Machine-learning estimates for possibly hypothetical materials.

With ML-r2SCAN+rVV10, we obtain for the (0001) surface of Zr2CS2 (P-3m1) a direction-averaged surface stress (tensile positive) of 0.09 N/m.